ML-r2SCAN predicts that YLaGa3O7 (P2_1, monoclinic) has a CB1–CB2 separation of 0.67 eV.
ML-r2SCAN predicts that Mg4Zn15Ga3Ge6Ir13 (Pm) has a Poisson's ratio ν of 0.316.
ML-r2SCAN predicts that Pd5Ir2 (C2/m, monoclinic) has an absorption cross section per unit volume of a small sphere in water from 700 to 1350 nm of 2.01 μm²/μm³.
ML-r²SCAN+rVV10 shifted to the HSE06 gap gives Cs3NpBr9 (I4, tetragonal) a refractive index for 589 nm light polarised normal to the c axis of 2.07.